These calculated values have been blurred a little, so none is exact

When yttrium replacing aluminum next to germanium replacing aluminum in α-aluminium oxide [R-3c, #167] is calculated with approximate HSE06 hybrid DFT, the binding energy (positive if they attract) (Fermi level at the valence band's top) is -0.15 eV.
We ran approximate HSE06 hybrid DFT on niobium replacing tungsten next to nitrogen replacing sulfur in 2H-tungsten disulphide [P6_3/mmc, #194] and found that its binding energy (positive if they attract) (between neutral defects) is -0.06 eV.
We ran approximate HSE06 hybrid DFT on oxygen at an interstitial site next to fluorine at an interstitial site in zinc-blende SiGe (an ordered alloy) (remark: F_i can rearrange into a lower defect) and found that its binding energy (positive if they attract) (between neutral defects) is 0.52 eV.
When zirconium replacing gallium next to lithium replacing gallium in β-gallia [C2/m, #12] is calculated with approximate HSE06 hybrid DFT, the binding energy (positive if they attract) (Li_Ga(0) + Zr_Ga(+1) → Li_Ga–Zr_Ga(+1)) is -0.07 eV.
We ran approximate HSE06 hybrid DFT on a sulfur–molybdenum divacancy in molybdenite (molybdenum(IV) sulfide) [P6_3/mmc, #194] and found that its binding energy (positive if they attract) (v_Mo(-1) + v_S(-1) → v_Mo–v_S(-2)) is 2.48 eV.
When hydrogen at an interstitial site next to tungsten replacing hafnium in m-hafnium dioxide is calculated with approximate HSE06 hybrid DFT, the binding energy (positive if they attract) (W_Hf(+1) + H_i(+1) → W_Hf–H_i(+2)) is -0.18 eV.
When an oxygen monovacancy next to aluminum replacing silicon in zircon-type ZrSiO4 is calculated with approximate HSE06 hybrid DFT, the binding energy (positive if they attract) (Al_Si(-1) + v_O(+1) → Al_Si–v_O(0)) is 0.73 eV.
We ran approximate HSE06 hybrid DFT on Mg on Zn's site next to interstitial Zn in wurtzite ZnO [P63mc] (remark: Mg_Zn–Zn_i(+2) has rearranged away from the named sites) and found that its binding energy (positive if they attract) (Mg_Zn(0) + Zn_i(+2) → Mg_Zn–Zn_i(+2)) is 0.23 eV.